Surrogate-model predictions for known or invented materials

RaNb2O6 (radium niobium oxide) (C2221, no. 20) by ML-DFT (r2SCAN) -> phonon free energy at 100 K 61.2 meV atom⁻¹
V2Ga6FeSe9S6 (P-4m2, no. 115) by ML-r2SCAN+rVV10 -> phonon free energy at 100 K 31.9 meV atom⁻¹
CuHgPtO4 (copper mercury platinum oxide) (Imma, no. 74) by ML-DFT (r2SCAN) -> phonon free energy at 100 K 59.9 meV atom⁻¹
CuZnTiO4 (copper zinc titanium oxide) (Imma, no. 74) by ML-DFT (r2SCAN) -> phonon free energy at 100 K 62.8 meV atom⁻¹
Mn2S3F (Amm2) by ML-r2SCAN+U -> phonon free energy at 100 K 40.6 meV atom⁻¹
HfS2Cl2 (C2/m, no. 12) by ML-r2SCAN+rVV10 -> phonon free energy at 100 K 35.3 meV atom⁻¹
Mg5V3O8 (magnesium vanadium oxide) (R-3m, no. 166) by ML-DFT (r2SCAN) -> phonon free energy at 100 K 70.3 meV atom⁻¹
BePt3(SO4)6 (R3, no. 146) by ML-DFT (r2SCAN) -> phonon free energy at 100 K 95.3 meV atom⁻¹
SrZn2TeRuO7 (Pm, no. 6) by ML-DFT (r2SCAN) -> phonon free energy at 100 K 56.5 meV atom⁻¹
Ba3SrZrV6O21 (C2/c, no. 15) by ML-DFT (r2SCAN) -> phonon free energy at 100 K 66.2 meV atom⁻¹
K2CeSb2S6 (C2/m, no. 12) by ML-r2SCAN+rVV10 -> phonon free energy at 100 K 23.3 meV atom⁻¹
Ag2SiSe3 (Cmc21) by ML-DFT (r2SCAN) -> phonon free energy at 100 K 18.7 meV atom⁻¹
LaPo (P63/mmc, no. 194) by ML-DFT (r2SCAN) -> phonon free energy at 100 K 4.5 meV atom⁻¹
Ag2SiS3 (Cmc21) by ML-DFT (r2SCAN) -> phonon free energy at 100 K 31.8 meV atom⁻¹
Ra2Ta5O9 (radium tantalum oxide) (P4/mmm, no. 123) by ML-DFT (r2SCAN) -> phonon free energy at 100 K 53.5 meV atom⁻¹
SiSeO (P-3, no. 147) by ML-r2SCAN+rVV10 -> phonon free energy at 100 K 66.3 meV atom⁻¹
InSbS3 (R3m, no. 160) by ML-DFT (r2SCAN) -> phonon free energy at 100 K 25.2 meV atom⁻¹
BaCa2AsP (P4mm, no. 99) by ML-r2SCAN+rVV10 -> phonon free energy at 100 K 22.2 meV atom⁻¹
Ti3IrSe8 (titanium iridium selenide) (R-3m, no. 166) by ML-DFT (r2SCAN) -> phonon free energy at 100 K 25.3 meV atom⁻¹
intermetallic LaMg4Al2 (Cmmm, no. 65) by ML-DFT (r2SCAN) -> phonon free energy at 100 K 31.5 meV atom⁻¹
NiSeO4 (Cmcm, no. 63) by ML-r2SCAN+U -> phonon free energy at 100 K 75.0 meV atom⁻¹
AlPd5 (Cmmm) by ML-DFT (r2SCAN) -> phonon free energy at 100 K 25.0 meV atom⁻¹
AcGa3PN3 (P63mc, no. 186) by ML-DFT (r2SCAN) -> phonon free energy at 100 K 56.1 meV atom⁻¹
BaAu2O4 (barium gold oxide) (Pca21, no. 29) by ML-DFT (r2SCAN) -> phonon free energy at 100 K 54.6 meV atom⁻¹